Surrogate-model predictions

Formula  Method  Remark  Work of separation [J/m²]
tetragonal RbAlF4(001) covered by cubic V3Sb(110)  surrogate r²SCAN+rVV10  this method failed a lab check: work of separation  0.13
Pnma Nb2C(011) on Pm-3m NdCd(110)  surrogate r²SCAN+rVV10  -  2.46
film of Pb(111) on B-terminated CuAl2-type W2B(001)  surrogate r²SCAN+rVV10  this method has passed no lab check, and failed one on pairs that react  1.43
tetragonal MoSi2(101) covered by cubic SrMg(110)  surrogate r²SCAN+rVV10  -  2.14
cubic K2Se(111) covered by antifluorite K2S(111)  surrogate r²SCAN+rVV10  -  0.53
orthorhombic TiSi(001) covered by tetragonal TiAl(101)  surrogate r²SCAN+rVV10  -  3.06
tetragonal YSi2(001) covered by cubic TiIr3(110)  surrogate r²SCAN+rVV10  -  5.37
rhombohedral RbNdS2(0001) covered by orthorhombic Cr3C2(001)  surrogate r²SCAN+rVV10  this method failed a lab check: work of separation  0.37
P6/mmm YB2(11-20) on C2221 BaNb2O6(021)  surrogate r²SCAN+rVV10  this method failed a lab check: work of separation  1.72
hexagonal Mg(0001) covered by monoclinic Pt3Si(110)  surrogate r²SCAN+rVV10  -  3.27
δ-NbN(100) covered by hexagonal Hf(0001)  surrogate r²SCAN+rVV10  -  3.87
fcc Au(110) covered by hexagonal Hf2S(0001)  surrogate r²SCAN+rVV10  -  4.12
hexagonal Ta2AlC(0001) covered by orthorhombic BaPd(010)  surrogate r²SCAN+rVV10  -  1.5
cubic Cu3VS4(100) covered by monoclinic Hf2Te(001)  surrogate r²SCAN+rVV10  this method failed a lab check: work of separation  1.13
Fm-3m Ag(110) on P63mc CdSe(10-10)  surrogate r²SCAN+rVV10  this method failed a lab check: work of separation  0.95
hexagonal YGa2(11-20) covered by tetragonal HfSiS(001)  surrogate r²SCAN+rVV10  -  0.75
fluorite CaF2(110) covered by monoclinic CuNbO3(110)  surrogate r²SCAN+rVV10  -  0.73
tetragonal Ba4Sb2O(001) covered by β-In2S3(001)  surrogate r²SCAN+rVV10  -  0.87
Im-3m Mo(110) on Pnma Ru2Si(010)  surrogate r²SCAN+rVV10  -  5.22
SiC(110) (F-43m) covered by cubic LaMg(100)  surrogate r²SCAN+rVV10  this method failed a lab check: work of separation  2.81
I-42d AgAlTe2(101) on F-43m BeSe(110)  surrogate r²SCAN+rVV10  -  0.22
thortveitite-type In2Si2O7(110) covered by WC-type MoP(10-10)  surrogate r²SCAN+rVV10  this method failed a lab check: work of separation  0.85
rhombohedral NaLuS2(0001) covered by trigonal Ni2In3(0001)  surrogate r²SCAN+rVV10  this method failed a lab check: work of separation  0.57
Fm-3m CoSi2(111) on Fm-3m InTe(111)  surrogate r²SCAN+rVV10  -  1.35
Pm-3m LaPb3(110) on I4/mcm Nb5Si3(110)  surrogate r²SCAN+rVV10  -  2.49
monoclinic NiPS3(001) covered by hexagonal NbSe2(0001)  surrogate r²SCAN+rVV10  this method failed a lab check: work of separation  0.35
body-centered tetragonal In(110) covered by hexagonal Pd2Ge(10-10)  surrogate r²SCAN+rVV10  -  2.36
tetragonal Ba2ZrO4(001) covered by hexagonal TaS2(0001)  surrogate r²SCAN+rVV10  this method failed a lab check: work of separation  0.6
hexagonal ZrB2(10-11) covered by bcc W(111)  surrogate r²SCAN+rVV10  -  3.88
Zr(0001) on Sn-ended Zr2SnC(0001) (211 MAX structure)  surrogate r²SCAN+rVV10  this method has passed no lab check, and failed one on pairs that react  3.5
Pnna BiNbO4(010) on Fd-3m ZnFe2O4(111)  surrogate r²SCAN+rVV10  -  1.24
cubic Na2Se(111) covered by cubic Fe(110)  surrogate r²SCAN+rVV10  this method failed a lab check: work of separation  0.43